Machine-learning estimates, not calculations

[ML-estimated r2SCAN+rVV10] Ag (001) deposited on rutile-structured SiO2 (100) (remark: this method failed a lab check: a work of adhesion's change between two substrates): work of interfacial separation per unit area = 0.47 J m⁻²
[ML-estimated r2SCAN+rVV10] Pnma PtSi (100)/P63mc MoN (10-10) interface: interface separation energy = 2.73 J m⁻²
[ML-estimated r2SCAN+rVV10] Im-3m Ta(100) on Pm-3m Cu3Au(110): interface separation energy = 3.98 J m⁻²
[ML-estimated r2SCAN+rVV10] R-3m Pt2Te3(0001) on I4/mmm Pt2Si(101): interface separation energy = 1.62 J m⁻²
[ML-estimated r2SCAN+rVV10] Im-3m Li (100)/Pmmn Ag3Sn (100) interface: interface separation energy = 1.56 J m⁻²
[ML-estimated r2SCAN+rVV10] I41/amd MoB (001)/I4/mcm TiSb2 (101) interface: interface separation energy = 2.45 J m⁻²
[ML-estimated r2SCAN+rVV10] Pmc21 AlInN2 (010) [wurtzite (10-10)]/Pnma YScO3 (110) interface: interface separation energy = 1.67 J m⁻²
[ML-estimated r2SCAN+rVV10] P63/mmc Co (10-10)/R-3m Sr3V2O8 (0001) interface (remark: this method failed a lab check: work of separation): interface separation energy = 0.9 J m⁻²